| Compound | Functional | γ<sub>int</sub> [J/m^2] |
|---|---|---|
| PtIn2 on 4H-SiC(000-1) | ML-r²SCAN | 1.72 |
| Hf/H-terminated diamond(100) interface | ML-r²SCAN | 2.17 |
| Hf<sub>2</sub>Pd/Cd<sub>2</sub>SeTe(001) interface | ML-r²SCAN | 0.05 |
| ZrC on AlGaSb2(001) | ML-r²SCAN | 0.78 |
| ErAu<sub>2</sub>/AlGaAs<sub>2</sub>(110) interface | ML-r²SCAN | 0.49 |
| CoSi on InGaP2(110) | ML-r²SCAN | 1.70 |
| Ga/AlSb(110) interface | ML-r²SCAN | 0.62 |
| Ru<sub>2</sub>B<sub>3</sub>/O-terminated diamond(100) interface | ML-r²SCAN | -1.78 |
| Mo<sub>3</sub>Si/GaN(0001) interface | ML-r²SCAN | 1.86 |
| Ti<sub>2</sub>Ga<sub>3</sub>/3C-SiC(100) interface | ML-r²SCAN | 2.02 |
| HfZn<sub>2</sub>/Si(110) interface, with segregated Ca | ML-r²SCAN | 0.33 |
| Pd on F-terminated diamond(110) | ML-r²SCAN | -3.31 |
| ScCu<sub>2</sub>Ga/N-terminated diamond(111) interface | ML-r²SCAN | 3.86 |
| HfCo/3C-SiC(100) interface | ML-r²SCAN | 1.70 |
| ScAs/ZnS(001) interface | ML-r²SCAN | -0.16 |
| VNi<sub>2</sub>Ga/GaSb(100) interface | ML-r²SCAN | 0.76 |